Rough figures, taken from calculations and perturbed at random.

Entry for In on Sn's site next to In on Sn's site in alpha-SnO (P4/nmm): approximate HSE06 hybrid DFT pairing energy (energy cost of separating the pair) for Fermi energy at the conduction band edge = -0.9 eV.
What does approximate HSE06 hybrid DFT give for the migration barrier height along [0 0 1] of In_{i} diffusion in orthorhombic disilicon dinitride oxide (q=+1)? about 1.01 eV.
Estimated upper bound on the migration barrier in the (0 1 0) plane for Cu migration by the interstitial mechanism in HfZrO4 (Pc, ordered ferroelectric, charge +1) (approximate r2SCAN meta-GGA): 1.5 eV.
The approximate HSE06 hybrid DFT functional places the (4-/2-) defect level above the top of the valence band for the (Mg_{Hf} + C_{O}) complex in HfZrO4 (hafnium zirconate) (Pc, No. 7, ordered alloy phase) at about 3.90 eV.
Within approximate HSE06 hybrid DFT, the energy to transfer the dopant from the Si0.75Ge0.25 interior to the interface for the H interstitial at the interface between Si0.75Ge0.25 and the Si(110) substrate (1.19 × 10¹⁴ atoms per square centimeter) (remark: the alloy is an ordered stand-in) comes to about -0.08 eV.
Next is orthorhombic YGe3 (010) on rhombohedral ZnPtF6 (11-20) (remark: this method failed a lab check: work of separation), where approximate r2SCAN+rVV10 puts the work of separation at about 5.59 J/m^2.
For the energy change on moving the impurity from the interior of GaSb to the interior of InAs for interstitial H at the InAs/GaSb(001) interface (1.33 × 10¹⁴ atoms per square centimeter), the approximate HSE06 hybrid DFT value is 0.1 eV.
Result for Ga on Al's site next to Hf on Al's site in alpha-Al2O3 (R-3c) (remark: some electrons of Ga_Al–Hf_Al(-3) may be the host's own), approximate r2SCAN meta-GGA level, metastable (3-/2-) defect level above the top of the valence band: 6.9 eV.
In approximate HSE06 hybrid DFT, the barrier to long-range migration in three dimensions associated with Ru_{i} diffusion in zinc-blende ZnS (q=+2) (remark: If the spin changes on the way, to 2 unpaired electrons, the barrier in r2SCAN in the smaller cell could be as low as 1.80 eV; If the spin changes on the way, to 4 unpaired electrons, the barrier in r2SCAN could be as low as 1.71 eV; If the spin changes on the way, to 4 unpaired electrons, the barrier in HSE06 could be as low as 1.87 eV) is 2.43 eV.
The entry for Al on Ge's site next to Al on Ge's site in rutile GeO2 (P42/mnm) records the approximate r2SCAN meta-GGA (2-/1-) defect level above the top of the valence band as about 0.07 eV.
Question: For the InxGa1−xP (x = 0.5)–In0.25Al0.75As0.75P0.25 heterointerface on GaAs(001), what is the conduction band offset of In0.25Al0.75As0.75P0.25 with respect to In0.5Ga0.5P in approximate HSE06 + SOC? Answer: 0.03 eV.
Approximate r2SCAN meta-GGA ΔG_seg (bulk → GB) for a solid solution of rhenium in ruthenium at a temperature of 800 K: -0.28 eV.
Note that the approximate r2SCAN meta-GGA activation energy of the diffusion coefficient for the Sn–vacancy pair moving on the W sublattice in W (wolfram) is about 5.52 eV.
For the (O_{N} + C_{Si}) complex in beta-trisilicon tetranitride, we find the approximate PBE0 (0/1+) defect level above the top of the valence band to be 3.7 eV.
For N on O's site next to Zr on Sc's site in cubic Sc2O3 (Ia-3), we find the approximate r2SCAN meta-GGA pairing energy (energy cost of separating the pair) for (N_{O}–Zr_{Sc})^{•} formed from N_{O}^{×} + Zr_{Sc}^{•} to be 0.12 eV.
What does approximate HSE06 + SOC give for the conduction band offset of In0.1875Ga0.8125As with respect to AlAs of the AlAs–InxGa1−xAs (x = 0.1875) heterointerface on GaAs(001)? -0.32 eV.
In this work, the pairing energy (energy cost of separating the pair) for neutral pair from neutral constituents for Na on Sr's site next to a vacancy of O in tetragonal SrTiO3 (I4/mcm) (remark: sensitive to the host's soft mode; the perfect host can distort, which the reference lacks) at the approximate HSE06 hybrid DFT level is about 3.43 eV.
